{"formula": "Ba2ZrO4", "sg": "Fmm2", "case": "(100) surface", "xc": "ML-GGA-PBEsol", "IP [eV]": 3.79}
{"formula": "NaCl-type LiI(100) on a triclinic HfZrO4(001) [baddeleyite (001)] substrate", "xc": "ML-r²SCAN+rVV10 with HSE06 band edges", "valence-band edge of LiI above that of HfZrO4 [eV]": 1.81}